Estimates, from a fitted model

Columns: ML-estimated volume per atom [Å^3]; ML-estimated thermal conductivity [W/mK]
MgSb₂S₄O₈F₁₂ 15.26 1.04
Rb₅GeSb₃ 39.9 0.66
CsTlC₄P₄ 26.7 1.87
SiAsO₃ 14.48 5.5
K2Ti3SnO9 13.25 2.33
barium mercury sulfide Ba₂HgS₃ (Pnma) 28.6 0.71
V2MgH4O8 10.20 2.53
thulium indium sulfide Tm₃InS 24.2 13.7
cesium silver iodide Cs₃Ag₂I₅ 44.3 0.280
Mn2.98Ca0.02Cu2O8 9.93 4.46
Co1.4Ni0.6N 9.51 6.5
Rb2IrBr6 31.5 0.62
calcium yttrium oxide CaY₂O₄ 13.82 2.91
K₃VC₃N₃O₄ 16.45 1.88
RbNaAg₄NF₉ 15.27 0.442
ReH₁₂Si₄Se 12.98 2.99
F₃Mo₂Na₃O₆ 14.07 1.71
Ba2InSi4H9N2 15.73 1.69
MnH₈C₄Br₃N (Cmc2₁) 13.79 1.45
NdMoH3I5SO8 20.9 1.17
cesium aluminum hydride Cs₃AlH₆ 21.7 1.40
Sr₃CrTe₃O₁₄ 14.27 1.92
ScSnRh₂ intermetallic (Fm-3m) 16.14 32.7
BaSe₂O₇ 15.86 1.56
Cu₃H₄C₅S₃Br₂ (P2₁/m) 15.49 1.59
Na2Mn3Co2H2O10 9.86 2.38
BS8V5N2F3 17.20 2.06
SrBiO₂F 16.86 1.55
BaRbP₃H₃N₃Se₆ 21.9 1.00
CaRu₂N₂O₂ 11.56 8.7
Ho₂Si₀.₇₇As₀.₂₃C 19.25 5.7
Rb4Li3NdO5 17.66 1.09